compound  method  remark  electron barrier [eV]
P6<sub>3</sub>/mmc RhTe(10-10)/P-4m2 HgCdTe<sub>2</sub>(001) [zincblende (100)] interface  ML-r2SCAN+rVV10 with HSE06 band edges  this method failed a lab check  0.1
Fd-3m TiW(100) [bcc (100)] on I4122 CdAs2(100)  ML-r2SCAN+rVV10 with HSE06 band edges  this method failed a lab check  0.1
Cmcm Fe<sub>3</sub>Al<sub>2</sub>Si<sub>4</sub>(010)/Pnma Sb<sub>2</sub>Se<sub>3</sub>(100) interface  ML-r2SCAN+rVV10 with HSE06 band edges  this method failed a lab check  0.5
Fm-3m Rh(110) on R-3c TeO3(01-12)  ML-r2SCAN+rVV10 with HSE06 band edges  this method failed a lab check  0.0